Compound	Functional	Remark	Interfacial work of separation [J/m²]
bilayer of Ti5P2S4	ML-r2SCAN+rVV10	this method failed a lab check	0.396